Wherever a method is named below, the value is a machine-learned estimate of what it would give, not a calculation or measurement. Some random noise has been added.

The ML-HSE06 functional places the pairing energy (isolated neutral defects minus neutral pair, positive if bound) for a defect pair in WSe2 (P63/mmc) with the O-on-Se substitution next to the Se monovacancy at -0.07 eV.
For the interstitial detachment energy (cost of moving the added interstitial far from the cluster, all species neutral) of the Co_i defect trapped by a vacancy decorated with four Al on adjacent substitutional sites in germanium, ML-HSE06 yields about 2.0 eV.
The pair dissociation energy (energy needed to split the neutral pair into isolated neutral defects) obtained with ML-HSE06 for Pd substituting for Ga and a single Se atom replacing P on neighbouring sites in GaP (F-43m) is about 0.7 eV.
Evaluating the binding energy (energy released when two neutral defects form a neutral pair) for the V_In defect and substitutional Cu on the In site side by side in bixbyite In2O3 with ML-HSE06 gives 0.7 eV.
In the ML-HSE06 description of substitutional Re on the Ge site next to the Re-on-Ge substitution in SiGe, ordered as zinc blende (the real alloy is random), the defect-pair binding energy (all species neutral, positive for attraction) is 0.30 eV.
Evaluating the segregation energy (final minus initial energy as the dopant leaves the semiconductor interior for the best interface site) for Be substituting for Si at the junction of TiOs (relaxed from COD 1537945) and Si(111) (remark: an idealized interface) with ML-r2SCAN gives -2.1 eV.
Density functional theory with ML-HSE06 puts the binding energy (separated minus paired, all defects neutral) for a vacancy on the Y sublattice adjacent to the Sb-on-Y substitution in Y2O3 (Ia-3) at about 5.6 eV.
For the Ti5Si3/Ge(110) interface with substitutional N on the Ge site (remark: an idealized interface), we find the ML-r2SCAN segregation energy per atom (most stable interface position minus a position inside the semiconductor) to be about -3.9 eV.
Entry for substitutional Re on the Si site adjacent to Li at an interstitial site in orthorhombic Si2N2O: ML-HSE06 pair binding energy (energy of the isolated neutral defects minus that of the neutral pair) = 4.88 eV.
For a substitutional Sn atom with Al at an interstitial site as its nearest neighbour in germanium, the binding energy (energy released when two neutral defects form a neutral pair) at the ML-HSE06 level of theory is 0.15 eV.
Within ML-r2SCAN+rVV10, the work of separation (relaxed separated slabs minus the joined interface, per unit area, with the impurity on its preferred side) for an overlayer of Ba(110) on TiN(110) (rock salt structure) with 0.33 ML of H at the buried interface (remark: this method has passed no lab check, and failed one on pairs that react) comes to 2.4 J/m².
Entry for a film of Cu(111) on rutile-type RuO2(110) with 12.8 atoms of O per square nanometre at the interface (remark: not checked against measurements): ML-r2SCAN separation energy per unit area (after relaxation, impurity kept on the side that minimizes the energy) = about 1.5 J/m².
